Estimated by a model fitted to DFT

Calculations on a pair made of an Ag-on-Zr substitution and a Li interstitial in HfZrO₄ [Pc] (alloy in an ordered configuration) with ML-predicted hybrid DFT (HSE06) yield a binding energy (positive if they attract) (Ag_Zr(-1) + Li_i(+1) → Ag_Zr–Li_i(0)) of 0.78 eV.
Calculations on a pair made of a Sr-on-In substitution and a vacancy on the In sublattice in zinc-blende InP with ML-predicted hybrid DFT (HSE06) (remark: shallow levels aren't counted) yield a transition level above valence band (-2/-3) of 1.11 eV.
Calculations on a pair made of a Cl-on-Si substitution and a Ni interstitial in 3C-SiC with surrogate hybrid DFT (HSE06) yield a binding energy (positive if they attract) (Cl_Si(+2) + Ni_i(0) → Cl_Si–Ni_i(+2)) of 0.69 eV.
Calculations on a pair made of a single vacancy and a Ni interstitial in diamond-cubic Ge [Fd-3m] with ML-predicted hybrid DFT (HSE06) yield a binding energy (positive if they attract) (v_Ge(-1) + Ni_i(0) → v_Ge–Ni_i(-1)) of 1.34 eV.
With estimated DFT (r2SCAN), we obtain for Ca diffusing interstitially in bulk 2H-MoS₂ [P6₃/mmc] (+2 charge state) a migration barrier of 1.4 eV.
Calculations on Sc on W's site next to Y on W's site in 2H-WS2 [P63/mmc] with estimated hybrid DFT (HSE06) yield a binding energy (positive if they attract) (Sc_W(-1) + Y_W(-1) → Sc_W–Y_W(-2)) of -0.16 eV.
With estimated hybrid DFT (HSE06), we obtain for I on N's site next to interstitial N in wurtzite GaN [P63mc] (remark: shallow levels aren't counted) a transition level above valence band (+2/+1) of 0.61 eV.
With ML-estimated DFT (r2SCAN), we obtain for Mn diffusing interstitially in zinc-blende CdTe [F-43m] (+3 charge state) a migration barrier of 0.8 eV.
Calculations on Hf on Ga's site next to interstitial Cu in zinc-blende GaSb [F-43m] with ML-hybrid DFT (HSE06) yield a binding energy (positive if they attract) (Hf_Ga(+1) + Cu_i(+1) + 2 e⁻ → Hf_Ga–Cu_i(0)) of 0.08 eV.
With surrogate hybrid DFT (HSE06), we obtain for a pair made of a F-on-O substitution and a vanadium interstitial in α-quartz SiO₂ [P3₂21] (remark: shallow levels aren't counted) a transition level below conduction band (+1/0) of 3.15 eV.
With ML-predicted DFT (r2SCAN), we obtain for Ca diffusing interstitially in rhombohedral LaAlO₃ [R-3c] (+2 charge state) a migration barrier of 1.49 eV.
Calculations on a pair made of a Li-on-Ga substitution and a Sc-on-Ga substitution in cubic GaAs with ML-estimated hybrid DFT (HSE06) yield a binding energy (positive if they attract) (between neutral defects) of 0.08 eV.
Calculations on a pair made of a B-on-Ti substitution and a Ca-on-Ti substitution in anatase (TiO₂) with ML-predicted hybrid DFT (HSE06) yield a binding energy (positive if they attract) (B_Ti(-1) + Ca_Ti(-2) → B_Ti–Ca_Ti(-3)) of 0.29 eV.
With ML-hybrid DFT (HSE06), we obtain for a pair made of substitutional Ag and substitutional Ag in diamond (C) (remark: shallow levels aren't counted) a transition level above valence band (+1/0) of 0.7 eV.
Calculations on migration of the Re_Y–V_Y pair in rhombohedral YOF [R-3m] (+1 charge state) with surrogate DFT (r2SCAN) yield a migration barrier of 3.56 eV.
Calculations on Zr migration by the vacancy mechanism in ZnS [F-43m] (zinc-blende, on Zn's site, paired with a vacancy of Zn, charge -1) with ML-estimated DFT (r2SCAN) yield a migration barrier of 1.6 eV.